Estimates for ideal, clean interfaces

## Cmcm NiB(110) on P63/mmc ScTe(10-10)
ML-predicted r2SCAN+rVV10 results
work of separation: 1.7 J/m²

## tetragonal InBi(001)/tetragonal Hf3Si2(110) interface
ML-predicted r2SCAN+rVV10 results
work of separation: 2.3 J/m²

## hexagonal Pt2Ge(10-10)/cubic TlBr(110) interface
ML-predicted r2SCAN+rVV10 results
remark: this method failed a lab check: work of separation
work of separation: 0.8 J/m²

## L12 NbIr3(100)/orthorhombic SrSn(111) interface
ML-predicted r2SCAN+rVV10 results
work of separation: 3.3 J/m²

## trigonal SrSb2O6(11-20)/orthorhombic Ag2GeO3(010) interface
ML-predicted r2SCAN+rVV10 results
work of separation: 1.5 J/m²

## orthorhombic Fe3Al2Si4(021)/rhombohedral MoB2(10-11) interface
ML-predicted r2SCAN+rVV10 results
work of separation: 4.4 J/m²

## orthorhombic ScSi(010)/orthorhombic Nb3B4(001) interface
ML-predicted r2SCAN+rVV10 results
work of separation: 2.9 J/m²

## P4/mbm Hf3Ge2(100) on Fm-3m Co(110)
ML-predicted r2SCAN+rVV10 results
work of separation: 4.1 J/m²

## CuAu(101)/W-terminated W2B(001)
ML-predicted r2SCAN+rVV10 results
remark: this method has passed no lab check, and failed one on pairs that react
work of separation: 4.2 J/m²

## tetragonal FePd(001)/fcc Pt(100) interface
ML-predicted r2SCAN+rVV10 results
work of separation: 5.7 J/m²

## cubic CuCl(100)/cubic BaF2(111) interface
ML-predicted r2SCAN+rVV10 results
work of separation: 0.4 J/m²

## AlB2-type ThNi2(10-11)/rhombohedral TiNb3O6(10-11) interface
ML-predicted r2SCAN+rVV10 results
remark: this method failed a lab check: work of separation
work of separation: 1.7 J/m²

## Y(0001)/La-terminated La2SiO5(010)
ML-predicted r2SCAN+rVV10 results
remark: this method failed a lab check: a work of adhesion's change between two substrates
work of separation: 1.4 J/m²

## tetragonal WSi2(110)/fcc Ac(100) interface
ML-predicted r2SCAN+rVV10 results
work of separation: 2.7 J/m²

## trigonal ZrTe2(0001)/trigonal HfS2(0001) interface
ML-predicted r2SCAN+rVV10 results
remark: this method failed a lab check: work of separation
work of separation: 0.3 J/m²

## monoclinic Pt3Si(11-1)/rhombohedral B13C2(0001) interface
ML-predicted r2SCAN+rVV10 results
work of separation: 4.4 J/m²

## tetragonal FePd(001)/hexagonal ZnO(11-20) interface
ML-predicted r2SCAN+rVV10 results
remark: this method failed a lab check: work of separation
work of separation: 2.6 J/m²

## tetragonal HfO2(001)/tetragonal Y2Ge2O7(001) interface
ML-predicted r2SCAN+rVV10 results
work of separation: 1.8 J/m²

## orthorhombic PdSe2(001)/α-CdP2(100) interface
ML-predicted r2SCAN+rVV10 results
work of separation: 0.5 J/m²

## tetragonal Hf5Te4(100)/cubic TmAu(100) interface
ML-predicted r2SCAN+rVV10 results
work of separation: 1.6 J/m²

## kesterite Cu2ZnGeTe4(001)/tetragonal PbF4(001) interface
ML-predicted r2SCAN+rVV10 results
work of separation: 1.8 J/m²

## Fe(110) on TaN-ended Ta2N(−12−11) (ε-Fe2N structure)
ML-predicted r2SCAN+rVV10 results
remark: this method has passed no lab check, and failed one on pairs that react
work of separation: 4.2 J/m²

## CsCl-type TmTl(111)/hexagonal NbSe2(0001) interface
ML-predicted r2SCAN+rVV10 results
work of separation: 1.9 J/m²

## orthorhombic AuSn4(110)/chalcopyrite AgAlTe2(101) interface
ML-predicted r2SCAN+rVV10 results
remark: this method failed a lab check: work of separation
work of separation: 0.6 J/m²